Estimates from a network trained on simulations for known or invented materials (not simulated directly)

Calculations on 1L WSSe (S side down) in contact with Au(110) with ML-r²SCAN+rVV10 with HSE06 band edges (remark: this method failed a lab check) yield a Schottky barrier height for electrons of 0.48 eV.
Calculations on Al0.8125Ga0.1875P/GaAs0.375P0.625 on ZnS0.8125Se0.1875(110) with ML-HSE06 with spin–orbit coupling (remark: this method failed a lab check) yield a conduction band offset Ec(GaAs0.375P0.625) − Ec(Al0.8125Ga0.1875P) of 0.45 eV.
Calculations on intermetallic ScHfNi2 (Fm-3m) with ML-DFT-PBEsol yield a modulus of rigidity (G) of 48.0 GPa.
With ML-r²SCAN+rVV10 with HSE06 band edges, we obtain for a F-43m CdTe(110)/P6_3mc InN(0001)B stack, coincidence cell 2 a valence band offset Ev(CdTe) − Ev(InN) of 0.76 eV.
With ML-DFT-r2SCAN, we obtain for Cd2TeO5 (C2/c) an effective mass of electrons of 0.241 m_0.
Calculations on Co6In5Zn (I-42m) with ML-DFT-r2SCAN yield an estimated band gap Eg of 0.00 eV.
With ML-r²SCAN+rVV10 with HSE06 band edges, we obtain for Pm-3m TbHg(100) deposited on I4/mmm Ba2ZrS4(001) (remark: this method failed a lab check; 4f levels left out) a Schottky barrier height for electrons of -1.05 eV.
With ML-DFT-r2SCAN, we obtain for Mg15ZnSe8S8 (Fmm2) an effective mass of electrons of 0.255 m_0.
With ML-DFT-r2SCAN, we obtain for Ti4LaPN2 (P-6m2) a plasma energy of 2.79 eV.
With ML-DFT-r2SCAN, we obtain for a (001) slab of intermetallic Lu3Tc2Al (P4/mmm) a NH3 adsorption energy using the regularized-restored SCAN (r²SCAN) functional of -0.91 eV.
With ML-r²SCAN+rVV10, we obtain for amorphous SiO2–HfO2–Ga2O3–SnO2 (37.1 mol% SiO2, 32.6 mol% HfO2, 12.4 mol% Ga2O3, 18 mol% SnO2) (remark: a learned potential made the glass) a dens. of 5.56 g cm⁻³.
Calculations on intermetallic Ag9FeIn2 (P4/mmm) with ML-DFT-r2SCAN yield a modulus of rigidity (G) of 26.6 GPa.
Calculations on crystalline Nb3YN4 on an amorphous Al2O3 substrate with ML-DFT-r2SCAN (remark: a learned potential made the glass; this method failed a lab check) yield an effective work function of 3.67 eV.
With ML-r²SCAN+rVV10 with HSE06 band edges, we obtain for P-3m1 CaCd2As2(0001) on P41212 TeO2(100) a valence band offset Ev(CaCd2As2) − Ev(TeO2) of 2.54 eV.
Calculations on a Cmc2_1 Si2N2O(110)/Fm-3m HfN(100) stack with ML-r²SCAN+rVV10 (remark: this method failed a lab check) yield an ideal work of separation (W_sep) of 2.57 J/m².
With ML-RPBE, we obtain for a (210) slab of Ge2TeO6 (Pmma) a chlorine adsorption energy calculated with the RPBE functional of 0.82 eV.
Calculations on the (001) surface of Ti2VSi (P4/mmm) with ML-DFT-r2SCAN yield a surface energy γ of 2.11 J/m².
With ML-PBE0, we obtain for magnesium superoxide (P-1) a formation energy of -0.91 eV per atom.
Calculations on Pd and Si on each other's sites in PrPd2Si (Pnma) (charge: 0) with ML-DFT-r2SCAN yield a formation energy of a close antisite pair of 1.42 eV.
With ML-PBE0, we obtain for the point defect Dy_Mg in magnesium monoxide (remark: further charges may be stable; 4f levels left out) a (+1/0) charge transition level above the VBM of 6.95 eV.
With an ML model of a learned potential, we obtain for amorphous Ta0.45Si0.4Y0.15O1.76N0.26 a dens. of 5.28 g cm⁻³.
With an ML model of a learned potential, we obtain for amorphous CaO–Al2O3–TiO2 (55.4 mol% CaO, 20.5 mol% Al2O3, 24.1 mol% TiO2) a dens. of 3.41 g cm⁻³.
Calculations on amorphous Si33Al25B25Zr17 oxide with ML-DFT-r2SCAN (remark: a learned potential made the glass) yield a static dielectric constant ε0 of 6.64.
With an ML model of the study of adsorption in HSE06 (starting from r²SCAN's structures), we obtain for a (104) slab of intermetallic Fe3CoAl4 (P4/mmm) an OH adsorption energy (HSE06) of -0.81 eV.